crystal	theory	remark	result
GaP/Al0.3125Ga0.6875P on a (110) In0.0625Al0.9375P substrate	ML-HSE06+SOC	this method failed a lab check	CBM of Al0.3125Ga0.6875P relative to GaP -0.16 eV
In0.625Al0.375As/GaAs0.375Sb0.625 on a (001) In0.82Al0.18As substrate	ML-HSE06+SOC	this method failed a lab check	CBM of GaAs0.375Sb0.625 relative to In0.625Al0.375As 0.11 eV
AlAs0.5Sb0.5/In0.6875Al0.3125As0.5P0.5 on InP(001)	ML-HSE06+SOC	this method failed a lab check	CBM of In0.6875Al0.3125As0.5P0.5 relative to AlAs0.5Sb0.5 -0.42 eV
In0.125Al0.6875Ga0.1875P/In0.25Al0.75P on a (001) In0.25Ga0.75P substrate	ML-HSE06+SOC	this method failed a lab check	CBM of In0.25Al0.75P relative to In0.125Al0.6875Ga0.1875P 0.00 eV
GaAs0.9375P0.0625/InP on a (110) Ge substrate	ML-HSE06+SOC	this method failed a lab check	CBM of InP relative to GaAs0.9375P0.0625 -0.14 eV
Si0.6875Ge0.21875Sn0.09375/GaAs0.5Sb0.5 on a (001) InP substrate	ML-HSE06+SOC	this method failed a lab check	CBM of GaAs0.5Sb0.5 relative to Si0.6875Ge0.21875Sn0.09375 0.39 eV
MgS/Al0.9375Ga0.0625P on a (001) InP substrate	ML-HSE06+SOC	this method failed a lab check	CBM of Al0.9375Ga0.0625P relative to MgS -0.79 eV
Si0.8125Ge0.1875/Si0.375Ge0.625 on a (001) Ge0.9Sn0.1 substrate	ML-HSE06+SOC	this method failed a lab check	CBM of Si0.375Ge0.625 relative to Si0.8125Ge0.1875 0.37 eV
Ge0.875Sn0.125/Sn0.28125Ge0.71875 on a (001) Si0.75Ge0.25 substrate	ML-HSE06+SOC	this method failed a lab check	CBM of Sn0.28125Ge0.71875 relative to Ge0.875Sn0.125 -0.04 eV
In0.1875Al0.8125As0.9375P0.0625/In0.75Al0.25P on InP(001)	ML-HSE06+SOC	this method failed a lab check	CBM of In0.75Al0.25P relative to In0.1875Al0.8125As0.9375P0.0625 -0.12 eV
In0.875Ga0.125As/In0.8125Ga0.1875As on GaSb(110)	ML-HSE06+SOC	this method failed a lab check	CBM of In0.8125Ga0.1875As relative to In0.875Ga0.125As -0.01 eV
In0.1875Ga0.8125As0.6875P0.3125/GaAs0.9375Sb0.0625 on a (001) AlAs0.9375P0.0625 substrate	ML-HSE06+SOC	this method failed a lab check	CBM of GaAs0.9375Sb0.0625 relative to In0.1875Ga0.8125As0.6875P0.3125 -0.03 eV
In0.9375Ga0.0625As0.375P0.625/AlAs on InAs(001)	ML-HSE06+SOC	this method failed a lab check	CBM of AlAs relative to In0.9375Ga0.0625As0.375P0.625 0.54 eV
GaN/In0.125Al0.625Ga0.25N on a (0001) ZnO substrate	ML-HSE06+SOC	this method failed a lab check	CBM of In0.125Al0.625Ga0.25N relative to GaN 0.36 eV
In0.0625Al0.9375As0.3125Sb0.6875/ZnTe on a (001) In0.25Al0.75Sb substrate	ML-HSE06+SOC	this method failed a lab check	CBM of ZnTe relative to In0.0625Al0.9375As0.3125Sb0.6875 0.26 eV
Al0.1875Ga0.8125As/Si0.96875Sn0.03125 on a (001) AlAs substrate	ML-HSE06+SOC	this method failed a lab check	CBM of Si0.96875Sn0.03125 relative to Al0.1875Ga0.8125As -0.64 eV